Estimated by a model fitted to DFT

crystal	system	functional	remark	result
β-SiC	nearest-neighbour pair of one N atom in an interstitial position and substitutional S on the C site	ML-predicted HSE06	-	binding energy for all-neutral constituents 1.47 eV
ferroelectric orthorhombic HfO2	Si on the O site beside a La atom occupying a Hf site	ML-predicted HSE06	shallow levels aren't counted	transition level above valence band (+3/+1) 2.94 eV
α-Al2O3	Ca substituting for Al next to Ta replacing an Al atom	ML-HSE06	shallow levels aren't counted	position of the +2/+1 level above the VBM 0.31 eV
monoclinic ZrO2	O_i interstitial beside a N atom at an interstitial site	ML-predicted HSE06	-	binding energy (attraction positive) for N_i(+1) + O_i(0) → N_i–O_i(+1) 0.99 eV